Properties predicted by machine learning for possibly hypothetical materials (not calculations).

Calculations on the (001) Ca2ZrO4 surface (I4/mmm, tetragonal) with ML-DFT (r2SCAN) yield a γ_surf of 0.89 J m⁻².
With ML-DFT (r2SCAN), we obtain for the (010) Re6Si2Ag5Te4Au4 surface (Ibam, orthorhombic) a γ_surf of 0.39 J m⁻².
With ML-DFT (r2SCAN), we obtain for the (10-1) Ag5Au2Gd5(SO4)12 surface (P-1, triclinic) a γ_surf of 0.39 J m⁻².
With ML-r2SCAN+rVV10, we obtain for the (041) surface of La5Sn2Ge (Pbam) a γ_surf of 0.96 J m⁻².
Calculations on the (101) Ca4NiO5 surface (C2/m, monoclinic) with ML-DFT (r2SCAN) yield a γ_surf of 0.75 J m⁻².
Calculations on the (001) BaSn2Mg2 surface (I4/mmm, tetragonal) with ML-DFT (r2SCAN) yield a γ_surf of 0.64 J m⁻².
With ML-r2SCAN+rVV10, we obtain for the (001) La6Al5Se2S5 surface (P2/m, monoclinic) a γ_surf of 0.73 J m⁻².
With ML-DFT (r2SCAN), we obtain for the (001) surface of Ba3Te9S6O2 (P4/mmm) a γ_surf of 0.16 J m⁻².